Ca2TiSi2O8 in P4bm, (100) surface | ML-DFT-r2SCAN | VBM depth below vacuum: 6.5 eV
HgAl2SiSb4 in I-4, (110) surface | ML-DFT-PBEsol | VBM depth below vacuum: 4.9 eV
Y2Bi12ScIrO24 in R-3, (10-11) surface | ML-DFT-r2SCAN | VBM depth below vacuum: 4.1 eV
ZnGaON in Pmc21, (010) surface | ML-r2SCAN+rVV10 | VBM depth below vacuum: 5.7 eV
hexagonal HoTa₃O₆(101̄1) surface in P6₃22, #182 | ML-DFT-r2SCAN (remark: 4f levels left out) | VBM depth below vacuum: 3.7 eV
orthorhombic Nd₃TaO₇(130) surface in Cmcm, #63 | ML-DFT-r2SCAN (remark: 4f levels left out) | VBM depth below vacuum: 5.7 eV
orthorhombic Be₂AlSbSe₂(110) surface in Cmc2₁, #36 | ML-r2SCAN+rVV10 | VBM depth below vacuum: 5.5 eV
orthorhombic MgGe₂Se₃(031) surface in Immm, #71 | ML-DFT-r2SCAN | VBM depth below vacuum: 4.8 eV